Estimates, from a fitted model

# ML-estimated band gap energy [electron-volts]; ML-estimated bulk modulus [GPa]
GdSr$_4$Tm$_3$Se$_{10}$ 2.27 51
MnCdSe$_2$ 2.44 51
BiI0.94Br0.06O (P4/nmm) 1.74 36.3
Ti$_{0.62}$Mg$_{0.38}$O$_2$ 3.30 158
Al$_{0.43}$Ga$_{0.57}$P 2.36 88
Ag2Hg3S4 1.78 32.9
Sn$_{0.83}$Zn$_{0.17}$I$_2$ (P6$_3$mc, #186) 2.27 15.7
K$_{10}$Ge$_4$Se$_{17}$Hg$_4$ 2.20 20.6
Nb0.6V0.4O0.89N 1.70 242
Rb$_{0.8}$K$_{0.2}$YbO$_2$ 4.32 87
Ba$_2$SrS$_3$ 3.86 48.2
K$_6$Be$_3$B$_4$O$_{12}$ 5.89 51
CsDyS$_3$Hg 3.11 34.1
C$_{0.9}$Cs$_{0.1}$O$_2$ 7.06 11.4
BaLa$_2$MgO$_5$ 4.97 111
Ge$_{0.8}$Fe$_{0.2}$Te 0.48 42.6
La$_8$In$_2$S$_{15}$ 2.16 71
K$_2$Cd(CO$_3$)$_2$ 5.04 52
Dy$_4$Sn$_3$Se$_{12}$ 0.89 58
SmAs4HO12 4.74 73
Cs$_2$V$_{0.9}$Sb$_{0.1}$AgS$_4$ 1.75 18.4
Sr$_2$PbAg$_2$(SeN)$_2$ 0.74 62
Ca$_{0.98}$Sr$_{0.02}$Mg$_2$N$_2$ 3.24 105
RbBr0.92Cl0.08 (Pm-3m) 7.03 14.8